Approximate values from a learned model for known or invented materials (not calculations):

formula  symmetry  functional  remark  top optical phonon [cm-1]
Bi$_2$Sb$_3$Si$_3$Zr$_6$  P4/nmm  ML-r²SCAN  without LO-TO splitting  352
Ba$_2$CuO$_{14}$V$_4$Zn  P$\bar{1}$  ML-r²SCAN  without LO-TO splitting  953
Ag$_2$La$_2$S$_6$Zr  P$\bar{3}$1m  ML-r²SCAN  without LO-TO splitting  308
bismuth telluride bromide (BiTeBr)  P4/nmm  ML-r²SCAN  without LO-TO splitting  154
LiO$_7$RbS$_2$  P$\bar{1}$  ML-r²SCAN  without LO-TO splitting  1308
HfGeO4  I41/a  ML-r²SCAN  without LO-TO splitting  801
B$_8$F$_{32}$Ga$_7$Y  I$\bar{4}$2m  ML-r²SCAN  without LO-TO splitting  1256
Ba4YPt3O12  C2/m  ML-r²SCAN  without LO-TO splitting  729
B$_2$NPrPt$_2$  I4/mmm  ML-r²SCAN  without LO-TO splitting  1194
Na4CP2O7·2H2O  P-4  ML-r²SCAN  without LO-TO splitting  3417
AsCd$_3$I$_3$  Pm  ML-r2SCANh  without LO-TO splitting  226
Ca$_2$Se$_3$Sn  P$\bar{3}$m1  ML-r²SCAN  without LO-TO splitting  233
GaSi3C2  P43212  ML-r2SCANh  without LO-TO splitting  820
H$_4$HgRb$_2$  P2$_1$/m  ML-r²SCAN  without LO-TO splitting  1692
potassium trivanadate (KV$_3$O$_8$)  C2/m  ML-r2SCAN+U  without LO-TO splitting  1056
Ba$_2$FeLiO$_{14}$V$_4$  Cm  ML-r2SCAN+U  without LO-TO splitting  969
Ga2MoO6  P42/mnm  ML-r2SCAN+U  without LO-TO splitting  851
MnNa$_2$NpSe$_4$  P2/m  ML-r²SCAN  without LO-TO splitting  218
FNa$_3$O$_9$SnW$_3$  C2/m  ML-r²SCAN  without LO-TO splitting  823
Pd3Co  P63/mmc  ML-r²SCAN  without LO-TO splitting  220
ZnAuF5  P-1  ML-r²SCAN  without LO-TO splitting  605
Y2Ni2In  Cmmm  ML-r²SCAN  without LO-TO splitting  214
C$_3$La$_4$PtSe$_8$Ti$_6$  Cmc2$_1$  ML-r²SCAN  without LO-TO splitting  682
triclinic samarium orthoborate  -  ML-r²SCAN  without LO-TO splitting  1372